compound & symmetry & functional & phonon-limited resistivity at 300 K [μΩ cm] \\
\hline
LiCu₂N₃ & Pmmn, #59 & ML-PBEsol & 21.4 \\
Zr₅Sc₃P₇C & Pm, #6 & ML-r2SCAN & 28.8 \\
ZrTiCuIn & P4mm, #99 & ML-PBEsol + SOC & 44.5 \\
MgTi7C6H2 & R-3m & ML-PBEsol & 33.4 \\
Li₂Ta₂GaMoRh & P4/mmm, #123 & ML-PBEsol + SOC & 24.6 \\
Pd₄AgGa & Cmmm, #65 & ML-PBEsol + SOC & 6.2 \\
Te₁₀Ir₃Rh₂ & Aem2, #39 & ML-r2SCAN & 82 \\
CoGaO2 & R-3m & ML-r2SCAN & 12.7 \\
Ca₁₅HfCdAg₃ & Pnma, #62 & ML-r2SCAN & 77 \\
La3B2Co4 & Immm & ML-r2SCAN & 73 \\
Pr₂Ir₃P₅ & P2/m, #10 & ML-r2SCAN & 70 \\
Ti₄Mo₃Rh & F4̄3m, #216 & ML-r2SCAN & 27.4 \\